Values estimated by a neural network for known or invented materials (not first-principles results)

Q: What does ML-r2SCAN meta-GGA give for AlMgCAs in P3?
A: The root mean square (RMS) electron velocity on the Fermi surface is 9.3 ×10⁵ m/s.

Q: What does ML-r2SCAN meta-GGA give for Ti6Sb5Ag in Immm?
A: The root mean square (RMS) electron velocity on the Fermi surface is 2.46 ×10⁵ m/s.

Task: estimate the ML-r²SCAN+rVV10 result for AlCa₂P in Cmcm.
Answer: root mean square (RMS) electron velocity on the Fermi surface 4.47 ×10⁵ m/s

Task: estimate the ML-r2SCAN meta-GGA result for CuNi₄Mg₅ in P4/mmm.
Answer: root mean square (RMS) electron velocity on the Fermi surface 6.49 ×10⁵ m/s